Surrogate-model predictions

I4/mmm ZrH2(112) on Pnma SrCaSn(100); ML-estimated r2SCAN+rVV10 (remark: this method failed a lab check: work of separation); work of separation W_sep 1.55 J/m2
YSi(111) [Cmcm]/Ag2SO4(011) [Fddd] stack; ML-estimated r2SCAN+rVV10 (remark: this method failed a lab check: work of separation); work of separation W_sep 1.74 J/m2
CoGa3(111) [P42/mnm]/ZnGeO3(0001) [R-3] stack; ML-estimated r2SCAN+rVV10 (remark: this method failed a lab check: work of separation); work of separation W_sep 1.28 J/m2
Fm-3m Pt(100) on Pnnm PtGe2(010); ML-estimated r2SCAN+rVV10; work of separation W_sep 3.66 J/m2